To the reader: each result here is what a machine-learned model estimates the named functional would give, not a calculation or measurement. Some random noise has been added.

The value we adopt for the ML-DFT (r2SCAN) interface segregation energy (lowest-energy interface site minus semiconductor bulk site) of phosphorus occupying one Si site at the interface of SiGe(100) with an overlayer of a-Y₂O₃ (remark: an idealized interface; a learned potential made the glass) is -1.2 eV.
Question: For the manganese interstitial held at the B2V complex in α-Ge, what is the interstitial detachment energy (cost of moving the added interstitial far from the cluster, all species neutral) in ML-hybrid DFT (HSE06)? Answer: 4.2 eV.
The segregation energy (minimum dopant energy over interface sites minus its energy within the semiconductor) obtained with ML-DFT (r2SCAN) for the HfSn/Si(100) interface with an extra silver atom between lattice sites (remark: an idealized interface) is -2.0 eV.
ML-hybrid DFT (HSE06) puts the binding energy (positive if they attract) (between neutral defects) for Au on Ge's site next to interstitial Zr in zinc-blende SiGe (F-43m, an ordered alloy) at 2.2 eV.
The ML-hybrid DFT (HSE06) number for the binding energy (positive if they attract) (between neutral defects) of a complex of a Bi substitutional on O and Hf in an interstitial position in InGaZnO4 (P2/m, No. 10, atomically ordered alloy) is 1.6 eV.
For reference, the ML-hybrid DFT (HSE06) binding energy (positive if they attract) (between neutral defects) for the Ru_Y–Na_i complex in C-type yttrium(III) oxide is 1.35 eV.
For Cd(0001)/ZrO₂(100) (polar orthorhombic hafnia structure) with 0.90 ML of zirconium between film and substrate (remark: not checked against measurements), we find the ML-DFT (r2SCAN) film-substrate work of separation (including relaxation, with the impurity remaining on the surface where it is more stable) to be 2.0 J/m2.
When a pair made of Zr at an interstitial site and Li incorporated on the Si sublattice (Zrᵢ–Li_Si) in 3C-carborundum (#216) is treated with ML-hybrid DFT (HSE06), the association energy (positive means attraction) for neutral pair from neutral constituents is about 8.95 eV.
ML-hybrid DFT (HSE06) puts the association energy (positive if bound) for neutral defects for a pair made of a missing oxygen atom and a bismuth dopant on a hafnium site in monoclinic hafnium dioxide at 1.9 eV.
Question: For the complex formed when an extra chlorine atom between lattice sites joins a vacancy decorated with two B on adjacent substitutional sites in diamond cubic Si (Fd-3m, cubic), what is the sequential binding energy (energy with which the preformed neutral cluster holds one further neutral interstitial) in ML-hybrid DFT (HSE06)? Answer: 4.60 eV.
